These calculated values have been blurred a little, so none is exact

With approximate HSE06, we obtain for the +4 state of Si_int in garnet Y3Al5O12 an energy barrier for diffusion (excluding formation) (in all three dimensions) of 2.14 eV.